Machine-learning estimates for real and hypothetical materials (not calculations):

Task: estimate the ML-r²SCAN+rVV10 result for Rb2 Sb3 Te6 [C2/m].
Answer: estimated band-gap energy 0.00 eV

Task: estimate the ML-r²SCAN+rVV10 with HSE06 band edges result for the point defect Ga_Ge in Ge1 S1 [Pca2₁] (in the growth regime where the defect forms most readily) (remark: further charges may be stable).
Answer: defect formation enthalpy with the Fermi energy at midgap 0.95 eV

Q: What does ML-r²SCAN with HSE06 band edges give for Si (111) contacted by AuIn₂, with segregated Li (remark: this method failed a lab check)?
A: The φBn is 0.64 eV.

Q: What does ML-r2SCAN give for the (001) face of Al2 Mo1 Ti5 [I4mm]?
A: The E_vac − EF is 3.99 eV.

Q: What does ML-r2SCAN give for the (0001) face of Au1 Mn1 N2 [R-3m]?
A: The E_surf is 1.32 J/m^2.

Q: What does ML-r²SCAN+rVV10 give for In4 Mn1 Te8 Zn1 [C2] (at T = 300 K)?
A: The κL (isotopically pure) is 2.87 W/m·K.

Task: estimate the ML-r2SCAN result for melt-quenched amorphous B₂₃.₄Mg₁₁.₅Ge₆.₂O₅₈.₉ (remark: a learned potential made the glass).
Answer: ε(0) 5.94

Task: estimate the ML-r2SCAN result for Ba1 Bi12 Ru4 [F-43m] (remark: without LO-TO splitting).
Answer: maximum zone-center phonon frequency (no LO-TO splitting) 196 cm^-1

Q: What does ML-r²SCAN+rVV10 with HSE06 band edges give for F on Te's site in Cd4TeSe3 [Pmm2] (in the growth that favours it most) (remark: further charges may be stable)?
A: The defect formation enthalpy with the Fermi energy at midgap is 0.83 eV.

Task: estimate the ML-r2SCAN result for H1 Sb1 Sr1 Zn1 [P3m1].
Answer: mh 0.35 m_e

Q: What does ML-r²SCAN+rVV10 give for amorphous Sn50In22Zr15Ga13 oxide (remark: a learned potential made the glass)?
A: The mass density is 6.33 g cm⁻³.

Task: estimate the ML-r²SCAN with HSE06's shift result for amorphous Te33Ti32Pb20Ga15 oxide (remark: a learned potential made the glass; this method failed a lab check).
Answer: estimated E_Tauc 3.70 eV